Surrogate-model predictions

zinc blende InP [F-43m], Cr interstitial migration, +3 charge state | estimated DFT (r2SCAN) | migration barrier 1.45 eV
ordered Hf₀.₅Zr₀.₅O₂ [Pc], Fe_Zr-Oᵢ, an ordered alloy | estimated hybrid DFT (HSE06) | pairing energy (Fe_Zr[0] + Oᵢ[0] -> (Fe_Zr-Oᵢ)[0], energy released on pairing) 0.52 eV
monoclinic ZrO₂ [P2₁/c], Mg_Zr-W_Zr | ML-predicted hybrid DFT (HSE06) | pairing energy (Mg_Zr[2-] + W_Zr[0] -> (Mg_Zr-W_Zr)[2-], energy released on pairing) 0.13 eV
cubic CdTe, Na_Cd-Nᵢ | ML-estimated hybrid DFT (HSE06) | pairing energy (Na_Cd[-] + Nᵢ[-] -> (Na_Cd-Nᵢ)[2-], energy released on pairing) -0.17 eV
sinoite (Si₂N₂O), In_Si-Coᵢ | ML-predicted hybrid DFT (HSE06) (remark: shallow levels aren't counted) | (0/+) charge transition level above the VBM 1.97 eV
hexagonal La₂O₃, As_O-Ca_La | ML-estimated hybrid DFT (HSE06) (remark: shallow levels aren't counted) | (2-/-) charge transition level above the VBM 2.92 eV
alpha-SnO [P4/nmm], C on Sn's site next to Na on Sn's site | estimated hybrid DFT (HSE06) (remark: shallow levels aren't counted) | (-/+) charge transition level above the VBM 0.46 eV
α-quartz SiO₂, N_O-Na_Si | ML-estimated hybrid DFT (HSE06) | pairing energy (N_O[0] + Na_Si[+] -> (N_O-Na_Si)[+], energy released on pairing) 3.99 eV
β-Ga₂O₃ [C2/m], I_O-Mo_Ga | surrogate hybrid DFT (HSE06) | pairing energy (I_O[+] + Mo_Ga[3+] -> (I_O-Mo_Ga)[4+], energy released on pairing) -1.22 eV
cubic Sc₂O₃ [Ia-3], Lu_Sc-Nb_Sc | ML-estimated hybrid DFT (HSE06) (remark: shallow levels aren't counted) | (-/0) charge transition level above the VBM 5.46 eV
c-In₂O₃, Ag_In-Al_In | estimated hybrid DFT (HSE06) | pairing energy (Fermi energy at the conduction band edge, energy released on pairing) 0.08 eV
hafnon (HfSiO₄), Al_Hf-Na_Hf | surrogate hybrid DFT (HSE06) (remark: shallow levels aren't counted) | (-/0) charge transition level above the VBM 0.84 eV